Predictions of a model fitted to DFT.

We ran ML-r2SCAN meta-GGA on YH2 [Fm-3m] and found that its bulk elastic modulus is 84 GPa.